Properties predicted by machine learning for possibly hypothetical materials (not simulated directly).

monolayer ZrNCl/IrTe$_2$
functional: ML-r2SCAN+rVV10
unrelaxed work of separation: 0.22 J/m²

monolayer ZrSe$_2$/PtTe
functional: ML-r2SCAN+rVV10
unrelaxed work of separation: 0.30 J/m²

monolayer PdSe$_2$/Pd(111)
functional: ML-r2SCAN+rVV10
unrelaxed work of separation: 1.81 J/m²

monolayer ZrNCl/In(001)
functional: ML-r2SCAN+rVV10
unrelaxed work of separation: 0.29 J/m²

monolayer ZrS$_2$/TiS$_2$
functional: ML-r2SCAN+rVV10
unrelaxed work of separation: 0.25 J/m²

monolayer MoS$_2$/Cu$_3$Au(111)
functional: ML-r2SCAN+rVV10
unrelaxed work of separation: 0.84 J/m²

monolayer SnSe/Pb(111)
functional: ML-r2SCAN+rVV10
unrelaxed work of separation: 0.51 J/m²

monolayer MoTe2 on IrO2(110)
functional: ML-r2SCAN+rVV10
unrelaxed work of separation: 0.55 J/m²